Every entry in this file is a machine-learned estimate of what the listed functional would return, not a calculated or measured result. Some random noise has been added.

Density functional theory with ML-predicted HSE06 puts the pairing energy (isolated neutral defects minus neutral pair, positive if bound) for Hf0.5Zr0.5O2 in hafnia's polar orthorhombic form, with Hf and Zr in alternate (001) planes containing a vacant O site and one Cr atom in place of a host Hf atom as nearest neighbours at about 3.4 eV.
For a defect pair in SiGe with the Ta interstitial next to Se substituting for Si, the binding energy (neutral pair relative to its separate neutral parts, positive if bound) at the ML-predicted HSE06 level of theory is 0.6 eV.
Note on the Ta interstitial where Ni3Sn4 meets Si(001) (remark: an idealized interface): dopant segregation energy with ML-predicted r2SCAN is -2.7 eV.
Checked the ML-predicted r2SCAN interfacial dopant segregation energy for Mg2La on Si(111) with B at an interstitial site at the interface (remark: an idealized interface) and got -3.51 eV.
The ML-predicted HSE06 number for the binding energy (separated minus paired, all defects neutral) of an interstitial Zn atom and substitutional Sr on the In site on neighbouring sites in InGaAs2 is 1.6 eV.
The ML-predicted r2SCAN segregation energy per atom (most stable interface position minus a position inside the semiconductor) for substitutional B on the Si site located at the Si(001)/GdSi2 boundary (remark: an idealized interface) is -0.8 eV.
The value we adopt for the ML-predicted HSE06 binding energy (energy released when two neutral defects form a neutral pair) of La substituting for Ge immediately neighbouring the Cu_i defect in SiGe is 2.4 eV.
The ML-predicted HSE06 functional places the pairwise binding energy for a complex of one W atom in an interstitial position and one Se atom in place of a host N atom at nearest-neighbour separation in cubic BN (remark: all defects neutral) at about -0.1 eV.
If ML-predicted HSE06 is used for SrTiO3 (I4/mcm) containing the Ba-on-Sr substitution and Y on the Ti sublattice as nearest neighbours, the resulting pair binding energy (energy of the isolated neutral defects minus that of the neutral pair) is about 0.86 eV.
In the ML-predicted HSE06 description of a single AlV defect in Si (Fd-3m) with Zr at an interstitial site attached, the capture energy (drop in energy on adding one neutral interstitial to the neutral cluster) is 2.27 eV.
Property: interfacial work of separation; system: the Sb(0001)/Re-ended ReB2(0001) (rhenium diboride structure) interface after the addition of Ti at an areal density of 12.9 nm^-2 (remark: not checked against measurements); ML-predicted r2SCAN value: 2.71 J/m².
We report the ML-predicted HSE06 pair binding energy (energy of the isolated neutral defects minus that of the neutral pair) for one Se atom in place of a host O atom and one P atom in place of a host N atom on neighbouring sites in orthorhombic Si2N2O as about 0.8 eV.
Entry for SiGe, ordered as zinc blende (the real alloy is random) with a single F interstitial sitting right next to Fe occupying one Ge site (remark: all defects neutral): ML-predicted HSE06 defect-pair binding energy = about 1.3 eV.
